- Pt₆NbH₈ (100) surface in I422, #97: ML-r2SCAN adsorption energy of H by r2SCAN -0.41 eV
- BaAgMnSe₃ (102) surface in P2₁/m, #11: ML-RPBE adsorption energy of OH by RPBE 0.36 eV
- Pt₃S (100) surface in I4̄, #82: an ML model of the study of adsorption in HSE06 (starting from r2SCAN+rVV10's structures) adsorption energy of CO by HSE06 -1.79 eV
- Ni₃GeRh (110) surface in C2/c, #15: ML-RPBE adsorption energy of OH by RPBE 0.11 eV